ML-r2SCAN, quasi-harmonic to first order predicts that Hf8TiCuN8 (Cm) has a mean linear thermal expansion at 300 K by r2SCAN of 6.9 10⁻⁶/K.

ML-r2SCAN+rVV10 with HSE06 band edges gives Im-3m Na(110) on R-3m CaGa2As2(10-14) (remark: this method failed a lab check) an electron barrier of 0.70 eV.

ML-r2SCAN predicts that CaPtZn (Pnma) has a shear modulus of 30.8 GPa.

ML-r2SCAN with HSE06's shift gives a-HfO2-Ga2O3-La2O3-Y2O3 (21.9 mol% Ga2O3, 19.5 mol% La2O3 and 14.8 mol% Y2O3, balance HfO2) (remark: a learned potential made the glass; this method failed a lab check) an estimated Tauc gap of 5.22 eV.

ML-r2SCAN on a learned potential's paths gives strontium diffusing interstitially in Sr3Ga2O6 (I4/mmm) (ion charge: 2, path: the easiest) a migration barrier of 0.75 eV.

ML-HSE06 gives a fluorine atom occupying an oxygen lattice site in RbH2I3O9 (P1) (remark: further charges may be stable) a transition level above valence band (0/-1) of 2.78 eV.

ML-r2SCAN+rVV10 predicts that CsNaTl2I4 (P2/m) has a mean electron mass of 0.45 m_e.

ML-PBEsol predicts that La5FeCa4 (P4/nmm) has an energy of formation of 0.06 eV/atom.

ML-r2SCAN with hybrid band edges gives the a-Sn0.9Tb0.1O1.95/monolayer WSe2 insulator-semiconductor interface (remark: a learned potential made the glass; this method failed a lab check; 4f levels left out) an electron barrier of -1.75 eV.

ML-r2SCAN predicts that Ni3Cu on amorphous HfO2 with 4.5 O/nm² between them (remark: a learned potential made the glass; this method failed a lab check) has an effective work function of 5.17 eV.

ML-r2SCAN with HSE06 band edges gives an astatine atom occupying an oxygen lattice site in calcium magnesium carbonate (CaMg(CO3)2) (R-3) (remark: further charges may be stable) a transition level above valence band (0/-1) of 4.61 eV.

ML-r2SCAN gives Pt3In on amorphous HfO2 (remark: a learned potential made the glass; this method failed a lab check) an effective work function of 4.72 eV.